Within ML-r2SCAN meta-GGA, the a-ZrO2/crystalline Nb3VC4 interface, interfacial oxygen 4.5 nm⁻² (remark: a learned potential made the glass) is found to have a work of separation W_sep without relaxation of 3.39 J/m2. Within ML-r2SCAN meta-GGA, the Sc-Zr-In compound ScZr5In3 [P63/mcm, hexagonal] is found to have a ΔE_f of -0.37 eV/atom. Within ML-HSE06 hybrid DFT, the Ho-Pd-Bi compound Ho6PdBi2 [P-62m, hexagonal] (remark: 4f levels left out) is found to have an estimated electronic band gap of 0.00 eV. Ca6Ga7As2P2Pt5 [P31m, trigonal] was studied in ML-r2SCAN meta-GGA, where its shear modulus of elasticity equals 37.6 GPa. the VB2(10-11)/Cu3NbS4(110) interface was studied in ML-r²SCAN+rVV10 (remark: this method failed a lab check), where its interfacial work of separation equals 1.15 J/m2. melt-quenched amorphous Ge24As15Se61 (at.%) was studied in ML-r²SCAN+rVV10 (remark: a learned potential made the glass), where its tensile modulus equals 16.5 GPa. the BaSrTi2O6(100) [perovskite (110)]/CuInTe2(110) interface was studied in ML-r²SCAN+rVV10 (remark: this method failed a lab check), where its interfacial work of separation equals 0.70 J/m2. S at the P position in ordered Sr0.5Ca0.5P [P-62m, hexagonal] was studied in ML-HSE06 hybrid DFT (remark: further charges may be stable), where its (+1/0) level relative to the valence band maximum equals 0.18 eV. Within ML-r²SCAN with HSE06 band edges, a vacant As site in rubidium sodium silver arsenide RbNa2Ag3As2 [R-3m, rhombohedral] (Δμ at the growth limit of lowest defect ΔH_f) (remark: further charges may be stable) is found to have a formation energy with the Fermi level at midgap of 1.25 eV. Within ML-r²SCAN+rVV10, melt-quenched amorphous Si0.66Al0.34O1.09N0.49 (remark: a learned potential made the glass) is found to have a tensile modulus of 141 GPa. W6InSb [Pm-3] was studied in ML-r2SCAN meta-GGA, where its compression modulus equals 255 GPa. AlTa2O6 [P21/c] was studied in ML-HSE06, on the structure from r²SCANh, where its optical dielectric constant ε_∞ calculated with HSE06 equals 5.46.